Calculated results with some random noise added

Compound	Case	Functional	Association energy for Sc_Hf(-1) + v_O(+1) → Sc_Hf–v_O(0) [eV]
monoclinic HfO2	complex of substitutional Sc on the Hf sublattice and the O vacancy	approximate HSE06	0.47